compound, symmetry, theory, estimated VBM–CBM gap [eV]
Ba2Ca3Ge5Te6S9, C2/c, ML-HSE06 hybrid DFT, 2.1